Source of all values: a machine-learned model estimating the named method's output, not calculations or measurements. Some random noise has been added.

For a film of Al(111) on rhombohedral trifluoride-type AlF3(01-12) with F impurities at 6.2e14 cm⁻² at the interface (remark: this method failed a lab check: a work of adhesion's change between two substrates), we find the ML-r2SCAN+rVV10 relaxed separation work to be 1.3 J m⁻².
ML-r2SCAN+rVV10 | the Nb(110)/ζ-Fe2N-type V2C(111) boundary decorated with Mn at a dose of 1.2e15 cm^-2 (remark: this method has passed no lab check, and failed one on pairs that react) | relaxed separation work (lower of the values for leaving the impurity on the film or on the substrate) | 5.2 J m⁻²
Next is α-MoB-type WB(110) covered first with 8.1 atoms/nm² of P and then with Sn(100) (remark: this method has passed no lab check, and failed one on pairs that react), where ML-r2SCAN+rVV10 puts the work of separation at 0.6 J m⁻².
With the ML-r2SCAN+rVV10 functional, the relaxed separation energy per unit area for Pt3Sn(111) deposited over 5.9 atoms/nm² of F on rutile-type MgF2(101) (remark: this method failed a lab check: a work of adhesion's change between two substrates) works out to 1.2 J m⁻².
Question: For the Os(0001)/B-type pentoxide-type Nb2O5(111) interface after the addition of an amount of S equivalent to 0.12 ML (remark: not checked against measurements), what is the relaxed separation work (lower of the values for leaving the impurity on the film or on the substrate) in ML-r²SCAN? Answer: about 0.1 J m⁻².
The ML-r²SCAN number for the work of separation of Pd(001)/fluorite-type CdF2(111) with 2.4 atoms/nm² of H between film and substrate (remark: not checked against measurements) is 0.5 J m⁻².
Applied to the interface between RuAl(110) and tungsten carbide-type MoC(10-10) containing 1.1e15 Ti atoms per square centimetre (remark: this method has passed no lab check, and failed one on pairs that react), ML-r2SCAN+rVV10 gives the relaxed interfacial work of separation as 5.0 J m⁻².
The table lists the ML-r2SCAN+rVV10 relaxed work of separation (impurity left on the energetically preferred surface) for the Na(110)-on-CrB-type TaB(111) interface carrying H at a dose of 8.2e14 cm^-2 (remark: this method has passed no lab check, and failed one on pairs that react) as 1.5 J m⁻².
For the work of separation (relaxed, with the impurity staying on whichever surface gives the lower energy) of an overlayer of Ba(110) on bixbyite-type Sc2O3(110) with 5.1 atoms/nm² of B at the buried interface (remark: this method failed a lab check: a work of adhesion's change between two substrates), ML-r2SCAN+rVV10 yields 0.7 J m⁻².
The ML-r²SCAN relaxed separation work for Co(0001) on monoclinic tungsten trioxide-type WO3(001) with H at 1/4 monolayer coverage where the two meet (remark: not checked against measurements) is 0.60 J m⁻².
Estimated interfacial work of separation (both surfaces relaxed, impurity retained by the one that binds it more strongly) for B-type pentoxide-type Nb2O5(110) covered first with a sheet density of 2.7e14 B atoms per cm² and then with Os(0001) (remark: not checked against measurements) (ML-r²SCAN): about 1.43 J m⁻².
Within ML-r2SCAN+rVV10, the relaxed adhesion energy (work per area to split the interface, minimized over which surface keeps the impurity) for rutile-type IrO2(110) coated with RuAl(110), with 1.7 S atoms per square nanometre at the boundary (remark: this method has passed no lab check, and failed one on pairs that react) comes to 2.3 J m⁻².
We report the ML-r2SCAN+rVV10 relaxed interfacial work of separation for an interface holding 0.44 ML of H between TiN(001) and B-ended CuAl2-type Ta2B(001) (remark: this method has passed no lab check, and failed one on pairs that react) as 1.63 J m⁻².
